Learned estimates of DFT results for real and hypothetical materials (not first-principles results).

Calculations on SrZn4 in No. 139 with ML-r²SCAN yield a predicted band gap of 0.00 eV.
Calculations on IrNb2Ga in No. 42 with ML-r²SCAN yield a predicted band gap of 0.00 eV.
Calculations on ZrCoB4 in No. 55 with ML-r²SCAN yield a predicted band gap of 0.00 eV.
Calculations on Cr6Cu10Ni3AgAu11 in No. 123 with ML-r²SCAN yield a predicted band gap of 0.00 eV.
Calculations on Zn2Cr2CoP3O14 in No. 15 with ML-r2SCAN+U yield a predicted band gap of 2.06 eV.
With ML-r²SCAN, we obtain for Pd6Cu5Ga in Cmmm a predicted band gap of 0.00 eV.
With ML-r2SCAN+rVV10, we obtain for Fr2I2Br5 in No. 1 a predicted band gap of 1.61 eV.
Calculations on Mg2ZrO4 in No. 13 with ML-r²SCAN yield a predicted band gap of 4.75 eV.